compound	method	remark	result
junction between GaSb and AlxGa1−xSb (x = 0.4375) on a (001) InAs substrate	ML-HSE06 + spin-orbit coupling	this method failed a lab check	valence band offset of GaSb with respect to Al0.4375Ga0.5625Sb 0.19 eV
junction between In0.25Ga0.75As0.25Sb0.75 and AlAs1−xSbx (x = 0.5625) on a (001) GaSb substrate	ML-HSE06 + spin-orbit coupling	this method failed a lab check	valence band offset of In0.25Ga0.75As0.25Sb0.75 with respect to AlAs0.4375Sb0.5625 0.49 eV
junction between InP and ZnTe on a (001) GaSb substrate	ML-HSE06 + spin-orbit coupling	this method failed a lab check	valence band offset of InP with respect to ZnTe -0.18 eV
Si0.9375Sn0.0625/GaAs on GaAs(110)	ML-HSE06 + spin-orbit coupling	this method failed a lab check	valence band offset of Si0.9375Sn0.0625 with respect to GaAs 0.06 eV
InP/In0.6875Al0.1875Ga0.125As on AlP0.3125Sb0.6875(001)	ML-HSE06 + spin-orbit coupling	this method failed a lab check	valence band offset of InP with respect to In0.6875Al0.1875Ga0.125As -0.31 eV
AlAs/CdS0.4375Se0.5625 on GaSb(001)	ML-HSE06 + spin-orbit coupling	this method failed a lab check	valence band offset of AlAs with respect to CdS0.4375Se0.5625 0.83 eV
junction between HgxZn1−xS (x = 0.3125) and Al0.8125Ga0.1875As0.4375P0.5625 on a (001) In0.125Al0.875As substrate	ML-HSE06 + spin-orbit coupling	this method failed a lab check	valence band offset of Hg0.3125Zn0.6875S with respect to Al0.8125Ga0.1875As0.4375P0.5625 -0.54 eV
Hg0.3125Cd0.3125Mg0.375Se/AlAs0.0625Sb0.9375 on GaSb(001)	ML-HSE06 + spin-orbit coupling	this method failed a lab check	valence band offset of Hg0.3125Cd0.3125Mg0.375Se with respect to AlAs0.0625Sb0.9375 -1.11 eV